According to ML-r²SCAN, La16Ga35Sn5Pd8 [C2] has an ε2^inter(1 eV) of 41. At the ML-r²SCAN level, La2Cu4Ge3Be [P-4m2] shows an ε2^inter(1 eV) of 22. According to ML-r²SCAN, Sc6GeS4 [Cmcm] has an ε2^inter(1 eV) of 31. According to ML-r²SCAN, Ca4ScV3N8 [R-3m] has an ε2^inter(1 eV) of 4.0. According to ML-r²SCAN, Sr3Pt2Au2Ge4 [Immm] has an ε2^inter(1 eV) of 24. According to ML-r²SCAN, MgAg2In [Fm-3m] has an ε2^inter(1 eV) of 4.7. According to ML-r²SCAN, CuSiRhS3 [Cmcm] has an ε2^inter(1 eV) of 9. At the ML-r²SCAN level, Y4Cu3Sb [Pmm2] shows an ε2^inter(1 eV) of 32. According to ML-r²SCAN, Y4Pd5In [P4/mmm] has an ε2^inter(1 eV) of 23. According to ML-r²SCAN, ordered Sn0.75Si0.25 [P6_3/mmc] has an ε2^inter(1 eV) of 24. According to ML-r²SCAN, TiBaTe [I-43m] has an ε2^inter(1 eV) of 14. At the ML-r²SCAN level, Er2Y3Ru [P4/mmm] shows an ε2^inter(1 eV) of 31.